Surrogate-model predictions for known or invented materials:

Calculations on SiSnGePbO8 in Ima2 with ML-r2SCAN meta-GGA yield an elastic constant (C12) of 112 GPa.
Calculations on ZrRh2P2 in P-3m1 with ML-r2SCAN meta-GGA yield an elastic constant (C12) of 150 GPa.
Calculations on Al2NaKTe4 in P4/mcc, no. 124 with ML-r2SCAN meta-GGA yield an elastic constant (C12) of 15 GPa.
With ML-r2SCAN meta-GGA, we obtain for MgWN2 in P1 an elastic constant (C12) of 139 GPa.
With ML-r2SCAN meta-GGA, we obtain for ScSi2P2 in P-3m1, no. 164 an elastic constant (C12) of 54 GPa.
Calculations on Rh5YSi2 in Immm, no. 71 with ML-r2SCAN meta-GGA yield an elastic constant (C12) of 151 GPa.
With ML-r2SCAN meta-GGA, we obtain for Ni2MgRh4As3 in P-4m2 an elastic constant (C12) of 146 GPa.
Calculations on dichromium pentoxide in Pmmn, no. 59 with ML-r²SCAN+U+rVV10 yield an elastic constant (C12) of 38 GPa.